Estimated by a model fitted to DFT

1. cubic VN(100) on tetragonal Ta2B(001): ML-estimated r2SCAN+rVV10 work of separation W_sep 4.07 J m-2
2. tetragonal Ti4O5(101) on tetragonal Ta2Si(211): ML-estimated r2SCAN+rVV10 work of separation W_sep 3.74 J m-2
3. CsCl-type YbPd(111) on 4H-CdBr2(0001): ML-estimated r2SCAN+rVV10 (remark: this method failed a lab check: work of separation) work of separation W_sep 0.65 J m-2
4. tetragonal Ti5Si4(001) on cubic RbH(100): ML-estimated r2SCAN+rVV10 (remark: this method failed a lab check: work of separation) work of separation W_sep 1.08 J m-2
5. B27-TiB(001) on cubic LaMg(100): ML-estimated r2SCAN+rVV10 work of separation W_sep 3.05 J m-2
6. orthorhombic BaPd(010) on hexagonal Ti(0001): ML-estimated r2SCAN+rVV10 work of separation W_sep 2.05 J m-2
7. Re(0001)/tetragonal zirconia-type ZrO2(001) interface: ML-estimated r2SCAN+rVV10 (remark: this method failed a lab check: a work of adhesion's change between two substrates) work of separation W_sep 1.51 J m-2
8. V(110)/TiO2-ended BaTiO3(001) interface: ML-estimated r2SCAN+rVV10 (remark: this method failed a lab check: a work of adhesion's change between two substrates) work of separation W_sep 3.42 J m-2
9. fcc Cu(110) on cubic TbNiSb(110): ML-estimated r2SCAN+rVV10 (remark: this method failed a lab check: work of separation) work of separation W_sep 2.54 J m-2
10. hexagonal Nb2GaC(0001) on rhombohedral Ba3Nb2O8(0001): ML-estimated r2SCAN+rVV10 (remark: this method failed a lab check: work of separation) work of separation W_sep 1.42 J m-2
11. cubic ZrRu(110) on orthorhombic Ba3P4(010): ML-estimated r2SCAN+rVV10 (remark: this method failed a lab check: work of separation) work of separation W_sep 2.09 J m-2
12. P-6m2 WC(11-20) on Pbcn V2C(010): ML-estimated r2SCAN+rVV10 work of separation W_sep 6.04 J m-2
13. tetragonal Ba2ZrO4(001) on cubic AlAs(110): ML-estimated r2SCAN+rVV10 work of separation W_sep 0.66 J m-2
14. α-AlAsO4(0001) on cubic K2SiF6(111): ML-estimated r2SCAN+rVV10 work of separation W_sep 0.6 J m-2
15. Cmcm NiB(110) on Fm-3m Pt(100): ML-estimated r2SCAN+rVV10 work of separation W_sep 4.01 J m-2
16. hexagonal Nb2AlC(0001) on rhombohedral Bi4Se3(0001): ML-estimated r2SCAN+rVV10 work of separation W_sep 2.92 J m-2
17. anti-Ruddlesden–Popper Ca4Bi2O(001) on orthorhombic Si2CN4(100): ML-estimated r2SCAN+rVV10 work of separation W_sep 0.95 J m-2
18. hexagonal Pd2Si(11-21) on tetragonal W5Si3(110): ML-estimated r2SCAN+rVV10 work of separation W_sep 3.65 J m-2
19. L10 NbIr(110) on tetragonal Ca2ZnN2(001): ML-estimated r2SCAN+rVV10 (remark: this method failed a lab check: work of separation) work of separation W_sep 2.39 J m-2
20. hexagonal Zr5Ge3(10-10) on orthorhombic ZrGeTe4(010): ML-estimated r2SCAN+rVV10 (remark: this method failed a lab check: work of separation) work of separation W_sep 1.76 J m-2
21. half-Heusler LiAlSi(100) on pyrite-type RuSe2(100): ML-estimated r2SCAN+rVV10 work of separation W_sep 2.07 J m-2
22. CsCl-type TbZn(100) on vacancy-ordered double perovskite Cs2ZrCl6(100): ML-estimated r2SCAN+rVV10 (remark: this method failed a lab check: work of separation) work of separation W_sep 0.69 J m-2
23. P4/mmm TiAl(101) on Cmcm YSi(001): ML-estimated r2SCAN+rVV10 work of separation W_sep 2.25 J m-2
24. Im-3m Nb(110) on Pm-3m TiIr3(100): ML-estimated r2SCAN+rVV10 work of separation W_sep 6.38 J m-2